Output of a DFT surrogate for known or invented materials:

[ML-r2SCAN] Rh2Sn on InAlAs2(001): interface energy = 0.59 J m-2
[ML-r2SCAN] Nb2Se/ZnO (0001) interface: interface energy = -1.43 J m-2
[ML-r2SCAN] Ca5Ag3/diamond (001) interface: interface energy = 3.56 J m-2
[ML-r2SCAN] Cu3Se2 on AlSb(001): interface energy = -0.03 J m-2
[ML-r2SCAN] CrB/CdTe (110) interface: interface energy = 2.26 J m-2
[ML-r2SCAN] α-FeSi2/BP (110) interface: interface energy = 2.00 J m-2
[ML-r2SCAN] Ca/Cd2SeTe (001) interface: interface energy = -4.37 J m-2
[ML-r2SCAN] Zr2Rh/ZnTe (110) interface: interface energy = 0.21 J m-2
[ML-r2SCAN] NbIr3 on InAlP2(110): interface energy = 0.94 J m-2
[ML-r2SCAN] Mo2S3/O-terminated diamond (001) interface: interface energy = -1.55 J m-2
[ML-r2SCAN] Ti5Te4/In2AsP (110) interface: interface energy = 0.16 J m-2
[ML-r2SCAN] ZrIr3 on GaAs(001): interface energy = 0.61 J m-2
[ML-r2SCAN] MgRh on AlGaSb2(001): interface energy = -0.17 J m-2
[ML-r2SCAN] ScPt on AlGaAs2(110): interface energy = 0.37 J m-2
[ML-r2SCAN] Pd3P/ZnS (001) interface: interface energy = 1.06 J m-2
[ML-r2SCAN] ReSi on ZnO(0001): interface energy = -0.59 J m-2